Output of a DFT surrogate (not calculations).

amorphous Hf0.87Y0.13O0.811N0.749 by ML-r²SCAN+rVV10 (remark: a learned potential made the glass) -> formation energy -2.8 eV/atom
Y2CdSe (Cmcm), neutral Va_Se, Se-rich conditions by ML-DFT (r2SCAN) -> formation energy 4.7 eV
La2Pd6Al (P-3m1) by ML-DFT (r2SCAN) -> plasma frequency 3.9 eV
Ag2InBSe4 (101) surface (I-4) by ML-r²SCAN+rVV10 -> surface energy 0.4 J/m2
PbSnO3/KNbxSb1−xO3 (x = 0.5) on Ba0.5Ca0.5HfO3(001) by an ML model of a dielectric-dependent hybrid+SOC (remark: this method failed a lab check) -> hole barrier from the first layer into the second 0.6 eV
interface between crystalline Au3Ti and HfO2 by ML-DFT (r2SCAN) (remark: a learned potential made the glass; this method failed a lab check) -> effective work function 4.2 eV
ClS5 (C2) by ML-r²SCAN and r²SCAN+rVV10 -> static dielectric constant 5.3
Ti17S20 (10-14) surface (R3m) by ML-DFT (r2SCAN) -> surface energy 1.1 J/m2